{"compound": "Li4ZrRuS6", "space_group": "C2", "method": "ML-r²SCAN", "hole mass [m_e]": 1.8}